# A fitted model's guesses for materials that may not exist

CaSi9Sn2Au3 (R3m) by ML-r2SCAN -> reflectivity at 450 nm 49.5 %
V12Cu15Ir5 (P-4m2) by ML-r2SCAN -> reflectivity at 450 nm 57.5 %